Machine-learning estimates, not calculations

| Compound | Space group | System | Theory | Result |
|---|---|---|---|---|
| wurtzite GaN | - | interstitial As in charge state +5 | ML-HSE06 | migration barrier 2.03 eV |
| SiC | P63mc | La migration by the interstitial mechanism, 4H, charge +1 | surrogate r2SCAN | long-range migration barrier 2.22 eV |
| zinc-blende GaSb | - | interstitial Ru atom, q = +1 | ML-estimated HSE06 | migration energy 0.64 eV |
| cubic BN | - | Co_i^+2 | ML-estimated r2SCAN | hopping barrier for long-range diffusion 1.41 eV |